According to ML-r2SCAN meta-GGA, Ca3Ga3TaSi2O14 (I4mm) has a vibrational free energy (50 K) of 75.0 meV/atom.

According to ML-r2SCAN meta-GGA, RaSr2Ge3O9 (P-1) has a vibrational free energy (50 K) of 63.6 meV/atom.

According to ML-r2SCAN meta-GGA, Li2ZnSiO4 (Pmn21) has a vibrational free energy (50 K) of 85.2 meV/atom.

At the ML-r2SCAN+rVV10 level, InSnTe3 (R-3) shows a vibrational free energy (50 K) of 16.4 meV/atom.

At the ML-r2SCAN meta-GGA level, Y5Al9 (R-3m) shows a vibrational free energy (50 K) of 37.4 meV/atom.

According to ML-r2SCAN meta-GGA, AgPtTeSe6 (C2/c) has a vibrational free energy (50 K) of 23.3 meV/atom.

At the ML-r2SCAN+rVV10 level, Cs3KDy4Cd4O12 (P212121) shows a vibrational free energy (50 K) of 44.2 meV/atom.

At the ML-r2SCAN meta-GGA level, CsZn2(BO3)F2 (R32) shows a vibrational free energy (50 K) of 68.7 meV/atom.